# Neural-network predictions for possibly hypothetical materials (not simulated directly)

- Hf8Cr3Hg4Mo (R3m): ML-r²SCAN resistivity at 300 K 75 μΩ cm
- Zr3In5Co3Pd2Pt2 (Cmm2): ML-r²SCAN resistivity at 300 K 54 μΩ cm
- GaTi3N4 (R3m): ML-PBEsol resistivity at 300 K 41 μΩ cm
- La2CuZn (Fm-3m): ML-r²SCAN resistivity at 300 K 55 μΩ cm
- Sc2SiAs (Cmcm): ML-r²SCAN resistivity at 300 K 30 μΩ cm
- CrFeBi2Sb2 (C2/m): ML-r²SCAN resistivity at 300 K 89 μΩ cm
- CsMnN2 (Fd-3m): ML-r²SCAN resistivity at 300 K 58 μΩ cm
- CeRuSn (C2/m): ML-r²SCAN resistivity at 300 K 108 μΩ cm